Estimates from a network trained on simulations for known or invented materials (not simulated directly)

We ran ML-HSE06+SOC on InP0.125Sb0.875/In0.5625Ga0.4375Sb (substrate: GaAs(001)) and found that its predicted first layer's gap is 0.11 eV.

When In0.75Al0.25P/Zn0.625Cd0.375S0.8125Se0.1875 (substrate: GaAs(001)) is calculated with ML-HSE06+SOC, the predicted first layer's gap is 2.0 eV.

When In0.4375Ga0.5625As/In0.6875Al0.25Ga0.0625P0.375Sb0.625 (substrate: InAs(001)) is calculated with ML-HSE06+SOC, the predicted first layer's gap is 0.29 eV.

We ran ML-HSE06+SOC on In0.25Al0.3125Ga0.4375N/In0.375Ga0.625N (substrate: GaN(10−10)) and found that its predicted first layer's gap is 3.0 eV.